Approximate values from a learned model (not first-principles results):

We ran ML-DFT (r2SCAN) on CrNiIr2 (space group P4/mmm) and found that its bulk modulus is 262 GPa. We ran ML-r²SCAN+rVV10 on Zn4SeS3 (space group P-43m) and found that its bulk modulus is 77 GPa. When GeSb2O7 (space group C222_1, no. 20) is calculated with ML-r²SCAN+rVV10, the bulk modulus is 161 GPa. We ran ML-DFT (r2SCAN) on barium platinate (space group P2_1/c, no. 14) and found that its bulk modulus is 82 GPa. When Ba5Tl2I2 (space group Cmce, no. 64) is calculated with ML-r²SCAN+rVV10, the bulk modulus is 21 GPa. We ran ML-DFT (r2SCAN) on Ba3Cu5 (space group P6_3/mmc, no. 194) and found that its bulk modulus is 31 GPa. When Si3W(PO4)6 (space group R3, no. 146) is calculated with ML-r²SCAN+U, the bulk modulus is 75 GPa. When CrZr6I12 (space group R-3) is calculated with ML-r²SCAN+rVV10, the bulk modulus is 20 GPa. When CuNi2Si2 (space group P21/m) is calculated with ML-DFT (r2SCAN), the bulk modulus is 178 GPa. We ran ML-DFT (r2SCAN) on Sc2RhSi (space group P2_1/m, no. 11) and found that its bulk modulus is 110 GPa. When Mg3B3TeRu2 (space group P-62m) is calculated with ML-DFT (r2SCAN), the bulk modulus is 129 GPa. We ran ML-DFT (r2SCAN) on Ca2CrSn4GePRh2 (space group P4mm, no. 99) and found that its bulk modulus is 78 GPa.